Mn₄FeSn₂IrRu₂ (P3̄m1) by ML-r2SCAN -> mean sound velocity v_m 2.90 km/s
Ra₂Mg₇F₁₈ (P1̄) by ML-r2SCAN -> mean sound velocity v_m 3.28 km/s
Sc₁₂AgSn₆Pd₃Au₂ (R3̄m) by ML-r2SCAN -> mean sound velocity v_m 2.55 km/s
Re4Al2N (Pbam) by ML-r2SCAN -> mean sound velocity v_m 3.62 km/s
AgTi₄(SeO₄)₆ (Cm) by ML-r2SCAN -> mean sound velocity v_m 2.85 km/s
In4CON2 (I4/mmm) by ML-r2SCAN -> mean sound velocity v_m 3.69 km/s
Sr2MoS4 (Immm) by ML-r2SCAN+U -> mean sound velocity v_m 3.03 km/s
BaGeTe3 (P-31m) by ML-r2SCAN+rVV10 -> mean sound velocity v_m 1.27 km/s